Neural-network predictions for known or invented materials (not first-principles results).

crystal; space group; system; method; remark; result
CaCN2(01-12) (R-3m)/HfO2(210) (Pca21); -; -; ML-r2SCAN+rVV10 with HSE06 band edges; -; barrier height for holes going from the film to the substrate 1.33 eV
Al2SiO5; P-1; point defect H_i, under the most favorable growth conditions for the defect; ML-r2SCAN with HSE06 band edges; further charges may be stable; defect formation energy E^f for a mid-gap Fermi level 1.94 eV
YSc3Si9Ge3N20; P21; -; ML-HSE06; -; estimated bandgap 4.34 eV
double-layer TaRuSe4; -; -; ML-r2SCAN+rVV10; this method failed a lab check; ideal work of separation 0.360 J/m^2